Task: estimate the ML-r²SCAN and PBEsol+U result for hocartite (Ag₂FeSnS₄).
Answer: ε∞ 9.2

Q: What does ML-r2SCAN meta-GGA give for Cu₂MgSiSe₃O (Cm, monoclinic)?
A: The optical dielectric constant calculated with r2SCAN is 6.51.

Q: What does ML-r²SCAN and r²SCAN+rVV10 give for Rb₂YScTe₃Se (Pbam, orthorhombic)?
A: The ε∞ is 6.17.

Q: What does ML-r2SCAN meta-GGA give for PdV2O6 (Pmna)?
A: The ε∞ is 5.68.

Q: What does ML-HSE06 hybrid DFT give for Hg6H6Li2O6 (C2/m)?
A: The ε∞ is 4.87.

Q: What does ML-HSE06 hybrid DFT give for Ca₂OI₂ (Ibam, orthorhombic)?
A: The ε∞ is 3.74.

Task: estimate the ML-r2SCAN meta-GGA result for NaMg3AlTe5 (P213).
Answer: optical dielectric constant calculated with r2SCAN 5.13

Task: estimate the ML-r²SCANh result for MgZnO2 (P-3m1).
Answer: ε∞ 3.51

Task: estimate the ML-r²SCANh result for KLaO₂ (R3̄m, rhombohedral).
Answer: ε∞ 3.33

Q: What does ML-r2SCAN meta-GGA give for LiCaVO₄ (I4̄, tetragonal)?
A: The optical dielectric constant calculated with r2SCAN is 3.20.

Task: estimate the ML-HSE06 hybrid DFT result for AgYb₃F₁₀ (Fm3̄m, cubic).
Answer: ε∞ 2.44

Task: estimate the ML-r²SCAN+U result for Cr3Ge4W3O26 (Cmme).
Answer: ε∞ 4.74

Task: estimate the ML-r2SCAN meta-GGA result for barium yttrium tantalate (Fm3̄m, cubic).
Answer: optical dielectric constant calculated with r2SCAN 4.24

Q: What does ML-r²SCANh give for Cd2TeS (Pna21)?
A: The ε∞ is 6.11.

Q: What does ML-r2SCAN meta-GGA give for Ho₂Se₂S (C2/m, monoclinic)?
A: The optical dielectric constant calculated with r2SCAN is 6.32.

Task: estimate the ML-r²SCAN and r²SCAN+rVV10 result for Ca₂PbF₆ (Pnma, orthorhombic).
Answer: ε∞ 2.69